Estimated by a model fitted to DFT

ML-predicted r2SCAN+rVV10 run on film of TaTe2(20-1) on Ni2Ge(001) finished: W_sep = 1.45 J m-2
ML-predicted r2SCAN+rVV10 run on Fm-3m ThN(111) on F-43m BP(111)B (remark: this method failed a lab check: work of separation) finished: W_sep = 3.04 J m-2